Machine-learning estimates, not calculations

formula & method & remark & result \\
\hline
Co₂AlSi₂ (0001) (P3̄m1)/calcium fluoride (111) (Fm3̄m) interface & ML-predicted r2SCAN+rVV10 & this method failed a lab check: work of separation & interface separation energy 0.61 J m-2 \\
SrZn₂P₂ (0001) (P3̄m1)/palladium thiophosphate (0001) (P3̄m1) interface & ML-predicted r2SCAN+rVV10 & - & interface separation energy 0.16 J m-2 \\
Fm-3m PaN(100) on Fm-3m VN(100) & ML-predicted r2SCAN+rVV10 & - & interface separation energy 2.35 J m-2 \\
MgPd (100) (Pm3̄m)/zinc aluminate (110) (Fd3̄m) interface & ML-predicted r2SCAN+rVV10 & this method failed a lab check: work of separation & interface separation energy 1.62 J m-2 \\
LaRh (001) (Cmcm)/tantalum (110) (Im3̄m) interface & ML-predicted r2SCAN+rVV10 & - & interface separation energy 3.13 J m-2 \\
P63/mcm Ti5Si3(10-10) on Fm-3m Pb(111) & ML-predicted r2SCAN+rVV10 & - & interface separation energy 2.32 J m-2 \\
interface between cobalt aluminide (110) and aluminum nitride (101̄0) & ML-predicted r2SCAN+rVV10 & this method failed its lab check & work of interfacial separation per unit area 2.32 J m-2 \\
cobalt distannide (110) (I4/mcm)/sodium azide (112̄0) (R3̄m) interface & ML-predicted r2SCAN+rVV10 & this method failed a lab check: work of separation & interface separation energy 0.38 J m-2 \\
iridium (100) (Fm3̄m)/barium hydride bromide (001) (P4/nmm) interface & ML-predicted r2SCAN+rVV10 & this method failed a lab check: work of separation & interface separation energy 0.92 J m-2 \\
Ti₄O₅ (100) (I4/m)/silicon carbide (100) (F4̄3m) interface & ML-predicted r2SCAN+rVV10 & this method failed a lab check: work of separation & interface separation energy 4.25 J m-2 \\
titanium diselenide (0001) (P3̄m1)/tantalum disilicide (0001) (P6₄22) interface & ML-predicted r2SCAN+rVV10 & - & interface separation energy 1.04 J m-2 \\
Mo₃Ga (100) (Pm3̄n)/Nb₃B₂ (100) (P4/mbm) interface & ML-predicted r2SCAN+rVV10 & - & interface separation energy 5.01 J m-2 \\
Pm-3m NbRh3(100) on I4/mcm Nb5Si3(110) & ML-predicted r2SCAN+rVV10 & - & interface separation energy 4.61 J m-2 \\
interface between niobium (110) and O-terminated PtCoO₂ (011̄1) & ML-predicted r2SCAN+rVV10 & this method has passed no lab check, and failed one on pairs that react & work of interfacial separation per unit area 4.27 J m-2 \\
copper (110) (Fm3̄m)/calcium sulfate (100) (Cmcm) interface & ML-predicted r2SCAN+rVV10 & this method failed a lab check: work of separation & interface separation energy 0.56 J m-2 \\
interface between cadmium (0001) and cobalt monosilicide (001) & ML-predicted r2SCAN+rVV10 & this method has passed no lab check, and failed one on pairs that react & work of interfacial separation per unit area 1.7 J m-2 \\